Estimated by a model fitted to DFT

We ran ML-HSE06 on a single Ga atom replacing Zn and a vacancy on the Ga sublattice side by side in InGaZnO4 in P2/m (an ordered alloy) and found that its fixed-charge binding energy for Ga_Zn(+1) + v_Ga(0) + h⁺ → Ga_Zn–v_Ga(+2) is 0.43 eV.
We ran ML-predicted HSE06 on Si on the Ge site beside a Nb_Ge substitution in diamond-cubic Ge in Fd-3m and found that its binding energy (positive if they attract) (between neutral defects) is -0.01 eV.